Estimates, from a fitted model

For each compound: ML-estimated a-axis lattice constant [Angstrom]; ML-estimated enthalpy of formation [eV/atom]
B1 F1 Ni1 O3 Sr1 (space group No. 174): 6.265 -2.72
intermetallic SrMg2Sn2 (space group No. 139): 4.752 -0.51
Ag0.9Zn0.1 (space group Fm-3m): 7.87 -0.02
CdAlO2 (cadmium aluminum oxide) (space group No. 122): 5.933 -2.40
Rb4Mg3BaH12 (space group R-3m): 4.624 -0.39
Ga3P2 (gallium phosphide) (space group No. 83): 8.16 -0.42
C2 Ca1 F1 Na3 O6 (space group No. 227): 10.55 -2.32
Li6MnO4 (space group P63mc): 5.537 -2.07
Bi2.4Si3.6Te7 (space group No. 164): 4.561 -0.22
K3Ca3AlP4 (potassium calcium aluminum phosphide) (space group No. 186): 9.71 -0.97
Cs2 F12 Hf3 O1 (space group No. 166): 7.76 -3.88
Ca4 F6 O1 (space group No. 137): 6.61 -4.06
Al3Sn4As12 (space group I-43d): 8.28 -0.21
Rb1.56Ca1.62Ti6.38O16 (rubidium calcium titanium oxide) (space group No. 87): 9.66 -3.24
N6 P5 (space group No. 193): 6.246 -0.12
As4 B10 Ce3 Mn29 (space group No. 129): 7.27 -0.41